Predictions of a model fitted to DFT for real and hypothetical materials (not first-principles results):

Task: estimate the ML-DFT (r2SCAN) result for K5TeSe2 in I4/m, #87 (at T = 300 K).
Answer: phonon thermal conductivity parallel to c 0.98 W/(m K)

Q: What does ML-r²SCAN+U give for Ra2Ge2VF12 in P-1, #2?
A: The spacing between the uppermost valence band and the next one of like spin is 0.026 eV.

Q: What does ML-hybrid DFT (HSE06) give for Be4Ge2BiSO9 in Ama2, #40?
A: The optical reflectivity at photon energies below E_g is 0.104.

Q: What does ML-r²SCAN+rVV10 give for PtHf2S5 in C2/m, #12 (at T = 300 K)?
A: The lattice thermal conductivity κ_L for 100 nm grains is 3.88 W/(m K).